Every entry in this file is a machine-learned estimate of what the listed functional would return, not a calculated or measured result. Some random noise has been added.

We consider an extra Cl atom between lattice sites as a nearest neighbour of Fe occupying one Ge site in germanium, for which the surrogate HSE06 pair stabilization energy (energy saved by combining two neutral defects into a neutral complex) is about 1.2 eV.
In this work, the binding energy (separated minus paired, all defects neutral) for monolayer WSe2 with N substituting for Se sitting right next to an extra Li atom on the monolayer at the surrogate HSE06 level is 2.58 eV.
For a system consisting of Bi at a site normally held by Si at an interface site in the Pd2Ge/Si(111) stack (remark: an idealized interface), the surrogate r2SCAN bulk-to-interface segregation energy is -0.90 eV.
Turning to substitutional C at the junction of ZrNi2Si2 and Si(001) (remark: an idealized interface), the surrogate r2SCAN interface segregation energy (referenced to the dopant inside the semiconductor, negative if the best interface site attracts it) amounts to -0.2 eV.
For a system consisting of an extra Au atom between lattice sites sitting between the CaAl2 (relaxed from COD 1010450) film and the Si(111) surface (remark: an idealized interface), the surrogate r2SCAN energy of segregation (dopant at the optimal interface site minus dopant in the semiconductor) is -2.5 eV.
Surrogate HSE06 | the CV cluster in Ge with F at an interstitial site attached | attachment energy (one extra neutral interstitial joining a neutral cluster, positive if bound) | 1.8 eV
In the case of a complex of one vacancy and four B on adjoining lattice sites in germanium with an extra Mo atom between lattice sites attached, the capture energy (drop in energy on adding one neutral interstitial to the neutral cluster) from surrogate HSE06 is 4.3 eV.
Turning to In2O3 with an interstitial Cr atom sitting right next to substitutional Sc on the In site, the surrogate HSE06 neutral-pair binding energy (positive when the pair is more stable than its separate neutral parts) amounts to about 1.01 eV.
The surrogate HSE06 functional places the binding energy for Au at a site normally held by Ge and vanadium at an interstitial site on neighbouring sites in germanium (remark: all defects neutral) at 1.6 eV.
Surrogate HSE06 | monolayer WS2 containing an adsorbed Sc atom and a single Al adatom as nearest neighbours | neutral binding energy (referenced to the two isolated neutral defects, positive if pairing is favoured) | 2.5 eV
Entry for the nearest-neighbour pair of one N atom adsorbed on the sheet and an empty Te lattice site in monolayer MoTe2: surrogate HSE06 binding energy (cost of moving the two defects far apart, all species neutral) = about 3.4 eV.
The entry for the La_Ge substitutional defect and S on the Ge sublattice side by side in SiGe, ordered as zinc blende (the real alloy is random) records the surrogate HSE06 binding energy (neutral pair relative to its separate neutral parts, positive if bound) as 1.8 eV.
For reference, the surrogate r2SCAN relaxed work of adhesion for an interface holding 4.3 atoms of S per square nanometre between Au(111) and baddeleyite-type ZrO2(001) (remark: not checked against measurements) is 0.13 J/m2.
When NiAl(110) on MoSi2(001) (molybdenum disilicide structure) with O at a dose of 6.5e14 cm^-2 trapped beneath the film (remark: not checked against measurements) is treated with surrogate r2SCAN, the interfacial work of separation (both surfaces relaxed, impurity retained by the one that binds it more strongly) is 1.7 J/m2.
Applied to a vacancy decorated with one Al and two Se on adjacent substitutional sites in Si (remark: all defects neutral), surrogate HSE06 gives the cumulative binding energy as about 6.58 eV.
Next is one Mg atom in place of a host Si atom at the interface of Si(110) with an overlayer of Ta3Au (remark: an idealized interface), where surrogate r2SCAN puts the segregation energy (dopant energy at the best interface site minus that inside the semiconductor) at -2.9 eV.
Next is Mg occupying one Si site at an interface site in the PtGe2 (CaCl2 type)/Si(110) stack (remark: an idealized interface), where surrogate r2SCAN puts the segregation energy per dopant atom at -3.55 eV.
